Crystal, Theory, Remark, Work of adhesion (limited to the metal's work of cohesion) [J/m²]
RuAl(110) on Ga2O3(0001) (corundum structure), ML-r²SCAN+rVV10, this method failed a lab check, 1.60
interface between antimony(0001) and Mn5Si3-structured pentatitanium trisilicide (10−10), ML-r²SCAN+rVV10, this method failed a lab check, 0.59